Output of a DFT surrogate for known or invented materials (not simulated directly).

monoclinic ZnP$_{2}$Se$_{6}$ [No. 12], diffusion of interstitial Zn, ion charge: 2, path: the easiest by ML-HSE06 on a learned potential's paths -> diffusion barrier 0.66 eV
cubic strontium aluminum niobate [No. 225], diffusion of interstitial Sr, ion charge: 2, path: the easiest by ML-HSE06 on a learned potential's paths -> diffusion barrier 1.33 eV
ZnV$_{2}$C MAX phase, vanadium vacancy migration, path: the easiest by ML-r2SCAN on a learned potential's paths -> diffusion barrier 3.14 eV
monoclinic cesium barium oxide (Cs$_{2}$Ba$_{2}$O$_{3}$) [No. 14], diffusion of interstitial Cs, ion charge: 2, path: the easiest by ML-HSE06 on a learned potential's paths -> diffusion barrier 0.21 eV
cubic strontium tin oxide (Sr$_{3}$SnO) [No. 221], diffusion of interstitial Sr, ion charge: 2, path: the easiest by ML-r2SCAN on a learned potential's paths -> diffusion barrier 0.24 eV
trigonal ScCuSeS [No. 156], Sc vacancy migration, ion charge: 1, path: the easiest by ML-HSE06 on a learned potential's paths -> diffusion barrier 1.30 eV
cubic intermetallic Ni$_{2}$HfAg [No. 225], diffusion of interstitial Ni, path: the easiest by ML-r2SCAN on a learned potential's paths -> diffusion barrier 0.29 eV
Na8Y4HfSc2GeTe16 [C2/c], Na migration by the vacancy mechanism, charge: 3, path: the easiest by ML-HSE06 on a learned potential's paths -> diffusion barrier 0.69 eV